The following values are all machine-learning estimates of the named functional's results, rather than calculations or measurements. Some random noise has been added.

Density functional theory with ML-HSE06 puts the binding energy (energy released when two neutral defects form a neutral pair) for one Zr atom in an interstitial position in the first coordination shell of a single C atom replacing B in BAs at 0.9 eV.
Based on ML-HSE06, the full dissociation energy (cost of separating the cluster into a vacancy and individual dopants, all neutral) for the Al3PV cluster in silicon is estimated at 4.8 eV.
Using ML-r2SCAN+rVV10, we find that the work of separation for Ru(0001) bonded to LaAlO3(10-10) (rhombohedral perovskite structure) with 7.1 atoms/nm² of N in between (remark: this method failed a lab check: a work of adhesion's change between two substrates) is 1.2 J/m2.
Note that the ML-r2SCAN best-site segregation energy for the Ti interstitial at the interface of Nb3Sn (relaxed from COD 1523423) on Si(110) (remark: an idealized interface) is about -2.3 eV.
For reference, the ML-r2SCAN segregation energy (dopant energy at the best interface site minus that inside the semiconductor) for an interstitial Zn atom at the interface of Na on Si(110) (remark: an idealized interface) is about -1.98 eV.
In this work, the defect-defect binding energy for SiGe (F-43m) containing H at a site normally held by Ge and the S_i defect as nearest neighbours (remark: all defects neutral) at the ML-HSE06 level is about 3.4 eV.
For the relaxed work of separation (impurity left on the energetically preferred surface) for the Sn(100)/NbN(001) (rock salt structure) interface after the addition of 12.4 atoms of F per square nanometre (remark: this method has passed no lab check, and failed one on pairs that react), the ML-r2SCAN+rVV10 value is about 0.71 J/m2.
The ML-HSE06 total binding energy (energy released on assembling the neutral cluster from isolated neutral defects) for the vacancy-dopant cluster Bi3TeV in silicon is 8.40 eV.
For a system consisting of Se substituting for Si at the interface of VSi2 (CrSi2 type) on SiGe(001) (remark: an idealized interface), the ML-r2SCAN energy of segregation (dopant at the optimal interface site minus dopant in the semiconductor) is -2.1 eV.
What does ML-r2SCAN give for the interface segregation energy of substitutional Sb sitting between the Ir2Si film and the Si(111) surface (remark: an idealized interface)? about -1.0 eV.
Method: ML-HSE06; property: neutral-state binding energy; structure: the nearest-neighbour pair of the As-on-La substitution and N at a site normally held by O in La2O3; value: 3.9 eV.
The complex binding energy (sum of the two neutral formation energies minus that of the neutral pair) for a pair of adjacent defects in SiGe, ordered as zinc blende (the real alloy is random) comprising Cu occupying one Si site and substitutional Bi on the Ge site, according to ML-HSE06, is 1.9 eV.
For a film of Au(111) on ζ-Fe2N-type W2C(111) with Cl at a coverage of 0.92 ML at the interface (remark: not checked against measurements), ML-r2SCAN gives the interfacial work of separation as 0.3 J/m2.
According to ML-r2SCAN+rVV10, the interfacial work of separation (both surfaces relaxed, impurity retained by the one that binds it more strongly) for Mo(110) on ZrC(110) (rock salt structure) with C at a dose of 3.2e14 cm^-2 trapped beneath the film (remark: this method has passed no lab check, and failed one on pairs that react) equals 3.68 J/m2.
